Surrogate-model predictions

When TiH2(112) deposited on NiAs(10-10) is calculated with ML-estimated r2SCAN+rVV10, the work of separation is 1.91 J/m2. When Nd(0001) deposited on Sr2NI(10-14) is calculated with ML-estimated r2SCAN+rVV10 (remark: this method failed a lab check: work of separation), the work of separation is 0.91 J/m2. We ran ML-estimated r2SCAN+rVV10 on the Na(110)/TaSi2(11−21) (C40 structure) interface (remark: this method has passed no lab check, and failed one on pairs that react) and found that its work of separation is 1.29 J/m2. We ran ML-estimated r2SCAN+rVV10 on P212121 As2O5(101) on P42/mnm MnF2(100) and found that its work of separation is 0.53 J/m2.